# Properties predicted by machine learning for materials that may not exist (not first-principles results)

When beta-manganese tetraborate is calculated with ML-r2SCAN+U and HSE06, the static dielectric constant is 8.3.
We ran ML-r2SCAN on the Ir–Rh antisite pair in Ti₂Rh₅Ir (space group Pbam) (charge: 0) and found that its energy to exchange two nearby atoms is 0.15 eV.
When Ca₅Y₂Cd₄Ag₅ (space group I4/mcm) is calculated with ML-r2SCAN+rVV10, the bulk modulus is 48.0 GPa.
When BaCu₂ (space group P6/mmm) is calculated with ML-PBEsol+SOC, the phonon-limited resistivity at 300 K is 15.7 μΩ cm.
When an Al dopant on a Mg site (AlMg) in Ag₂MgGeO₄ (space group I4̄) is calculated with ML-HSE06 (remark: further charges may be stable), the transition level above valence band (+1/0) is 1.97 eV.
We ran ML-r2SCAN on Sr₃NiNb₂O₉ (strontium nickel niobate) (space group P3̄m1) (remark: without LO-TO splitting) and found that its highest zone-center phonon is 853 cm⁻¹.
We ran ML-r2SCAN on a-SiO₂/(Ti,Ag)O_x/a-HfO₂ (Ti:Ag = 75:25 in the interlayer) (remark: a learned potential made the glass; this method failed a lab check; the HfO2 is largely crystalline) and found that its threshold shift is -0.377 V.
When Sr4PdGa (space group Pmn21) is calculated with ML-r2SCAN, the shear modulus is 10.5 GPa.